A fitted model's guesses for known or invented materials (not first-principles results)

When CdZnTe₂(001) contacted by Mo₂N is calculated with ML-r2SCAN with HSE06 band edges (remark: this method failed a lab check), the electron Schottky barrier is 0.77 eV.

When V3Sn on N-terminated diamond(110) is calculated with ML-r2SCAN with HSE06 band edges (remark: this method failed a lab check), the electron Schottky barrier is 2.64 eV.

When LaRh2 on AlGaN2(0001) is calculated with ML-r2SCAN with HSE06 band edges (remark: this method failed a lab check), the electron Schottky barrier is 1.37 eV.

When AlGaN₂(0001̄) contacted by PdGa is calculated with ML-r2SCAN with HSE06 band edges (remark: this method failed a lab check), the electron Schottky barrier is 2.49 eV.

When TiSb on AlGaN2(000-1) is calculated with ML-r2SCAN with HSE06 band edges (remark: this method failed a lab check), the electron Schottky barrier is 1.09 eV.

We ran ML-r2SCAN with HSE06 band edges on BP(110) contacted by Ni₂In (remark: this method failed a lab check) and found that its electron Schottky barrier is 1.35 eV.

When Ge(110) contacted by IrSn₂ is calculated with ML-r2SCAN with HSE06 band edges (remark: this method failed a lab check), the electron Schottky barrier is 0.67 eV.

We ran ML-r2SCAN with HSE06 band edges on AlGaN₂(0001) contacted by Mo (remark: this method failed a lab check) and found that its electron Schottky barrier is 1.60 eV.

When β-Ga₂O₃(001) contacted by Nb is calculated with ML-r2SCAN with HSE06 band edges (remark: this method failed a lab check), the electron Schottky barrier is 0.04 eV.

We ran ML-r2SCAN with HSE06 band edges on GaN(0001̄) contacted by VSb₂ (remark: this method failed a lab check) and found that its electron Schottky barrier is 0.80 eV.

We ran ML-r2SCAN with HSE06 band edges on β-Ga₂O₃(010) contacted by Y₃Ge₅ (remark: this method failed a lab check) and found that its electron Schottky barrier is 0.17 eV.

We ran ML-r2SCAN with HSE06 band edges on β-Ga₂O₃(2̄01) contacted by ZrMo₂ (remark: this method failed a lab check) and found that its electron Schottky barrier is -0.09 eV.

We ran ML-r2SCAN with HSE06 band edges on AlN(0001̄) contacted by RhTe₂ (remark: this method failed a lab check) and found that its electron Schottky barrier is 3.63 eV.

We ran ML-r2SCAN with HSE06 band edges on 3C-SiC(110) contacted by ZrVSi (remark: this method failed a lab check) and found that its electron Schottky barrier is 0.52 eV.

When AlGaN₂(0001) contacted by TaSi₂ is calculated with ML-r2SCAN with HSE06 band edges (remark: this method failed a lab check), the electron Schottky barrier is 1.55 eV.

When AlN(101̄0) contacted by Ca₂In is calculated with ML-r2SCAN with HSE06 band edges (remark: this method failed a lab check), the electron Schottky barrier is 2.60 eV.